Estimates, from a fitted model

Table. ML-estimated heat of formation [eV per atom].
Ba2MnHF7 is -3.43
Pt2B [P63/mmc] is -0.21
K3TlS2 is -1.05
PbS2 is -0.36
LaSn0.7Ni4.3 is -0.35